Machine-learning estimates, not calculations

Q: What does ML-predicted HSE06 give for a nearest-neighbor pair of phosphorus replacing a silicon atom and gallium in place of one silicon atom in diamond cubic Si in Fd-3m?
A: The association energy for Ga_Si(-1) + P_Si(+1) → Ga_Si–P_Si(0) is 0.78 eV.

Q: What does estimated HSE06 give for a complex of the H interstitial and Be at a site normally held by Ga at nearest-neighbour separation in InGaZnO4 in P2/m (an ordered alloy)?
A: The Fermi-level-dependent binding energy at the valence band's top is 0.18 eV.

Q: What does ML-HSE06 give for the 1NN complex of a single Cu interstitial with a single K atom replacing Y in cubic Y2O3?
A: The binding energy (positive if they attract) (K_Y(-2) + Cu_i(+2) → K_Y–Cu_i(0)) is 1.49 eV.

Task: estimate the surrogate HSE06 result for Ga on Zr's site next to interstitial Ni in monoclinic ZrO2.
Answer: binding energy (positive if they attract) (Ga_Zr(-1) + Ni_i(0) → Ga_Zr–Ni_i(-1)) 0.77 eV

Task: estimate the ML-estimated HSE06 result for the Mg_In-O_In pair in c-In2O3.
Answer: binding energy for E_F pinned at the host's own trapped hole's level 0.77 eV

Q: What does estimated HSE06 give for silver on the silicon site paired with a Te_O substitution in α-quartz SiO2?
A: The binding energy with pair and constituents neutral is 5.38 eV.

Task: estimate the estimated HSE06 result for the B_Be-Sr_Be pair in wurtzite BeO in P63mc.
Answer: binding energy (positive if they attract) (B_Be(-3) + Sr_Be(0) → B_Be–Sr_Be(-3)) 1.48 eV

Q: What does ML-estimated HSE06 give for Be in place of one W atom next to Nb substituting for W in 2H-WSe2 in P63/mmc?
A: The stabilization energy of the pair in Be_W(-1) + Nb_W(-1) → Be_W–Nb_W(-2) is -0.23 eV.